Machine-learning estimates, not calculations

At the estimated r2SCAN+rVV10 level, PrOI(001) (P4/nmm) on AlGaN2(010) (Pmc21) [wurtzite (10-10)] shows a work of separation of 0.29 J/m².
According to estimated r2SCAN+rVV10, a Sn(100)/CaSnO3(001) (orthorhombic perovskite type) stack (remark: this method failed a lab check: a work of adhesion's change between two substrates) has a work of separation of 1.01 J/m².
At the estimated r2SCAN+rVV10 level, LaGa2(10-12) (P6/mmm) on TiW(100) (Fd-3m) [bcc (100)] shows a work of separation of 3.26 J/m².
At the estimated r2SCAN+rVV10 level, Zr5Al3C(10-10) (P63/mcm) on AlAs(110) (F-43m) (remark: this method failed a lab check: work of separation) shows a work of separation of 1.91 J/m².
According to estimated r2SCAN+rVV10, ScB12(100) (Fm-3m) on Cu(111) (Fm-3m) has a work of separation of 2.93 J/m².
At the estimated r2SCAN+rVV10 level, PdGe(011) (Pnma) on AgScO2(01-12) (R-3m) (remark: this method failed a lab check: work of separation) shows a work of separation of 0.9 J/m².
According to estimated r2SCAN+rVV10, Tc(10-10) (P63/mmc) on Nb2GaC(0001) (P63/mmc) has a work of separation of 5.43 J/m².
According to estimated r2SCAN+rVV10, NiAl(110) (Pm-3m) on ZnGa2O4(110) (Fd-3m) (remark: this method failed a lab check: work of separation) has a work of separation of 1.74 J/m².
At the estimated r2SCAN+rVV10 level, Pm-3m NdZn(110) on P-3m1 Ba3MgNb2O9(11-20) (remark: this method failed a lab check: work of separation) shows a work of separation of 1.37 J/m².
At the estimated r2SCAN+rVV10 level, Cr5B3(001) (I4/mcm) on Ba4Sb2O(001) (I4/mmm) (remark: this method failed a lab check: work of separation) shows a work of separation of 1.84 J/m².
At the estimated r2SCAN+rVV10 level, Fd-3m TiW(100) [bcc (100)] on Fm-3m MgSe(100) (remark: this method failed a lab check: work of separation) shows a work of separation of 1.37 J/m².
At the estimated r2SCAN+rVV10 level, Nb4N5(001) (I4/m) on TaTe4(100) (P4/mcc) shows a work of separation of 0.94 J/m².